ML estimates for known or invented materials (not simulated directly)

ML-r2SCAN+rVV10 run on P4/nmm SnO(001) on Pbcn CaNb2O6(100) (remark: this method failed a lab check) finished: work of separation W_sep = 0.33 J/m^2
ML-r2SCAN+rVV10 run on Na(100) [Im-3m] deposited on ZrO2(001) [P4_2/nmc] (remark: this method failed a lab check) finished: work of separation W_sep = 0.63 J/m^2